Surrogate-model predictions

cubic YH2(111)/cubic PbF2(111) stack; ML-predicted r2SCAN+rVV10 (remark: this method failed a lab check: work of separation); work of separation 0.8 J/m2
cubic TbAs(100)/orthorhombic YGe3(001) stack; ML-predicted r2SCAN+rVV10; work of separation 1.1 J/m2
R-3m MgCN2(11-20) on Pm-3m BaSnO3(100); ML-predicted r2SCAN+rVV10; work of separation 1.3 J/m2
hexagonal Cr2AlC(0001)/rhombohedral InSe(0001) stack; ML-predicted r2SCAN+rVV10 (remark: this method failed a lab check: work of separation); work of separation 1.8 J/m2
Pm-3m NdZn(100) on P63/mmc Pt2B(0001); ML-predicted r2SCAN+rVV10; work of separation 3.7 J/m2
Pnma Ru4Si3(001) on Im-3m Ta(110); ML-predicted r2SCAN+rVV10; work of separation 5.2 J/m2
cubic Mg2Sn(110)/orthorhombic LaScO3(001) stack; ML-predicted r2SCAN+rVV10; work of separation 1.4 J/m2
cubic VTc(111)/cubic SrPd2(111) stack; ML-predicted r2SCAN+rVV10; work of separation 2.5 J/m2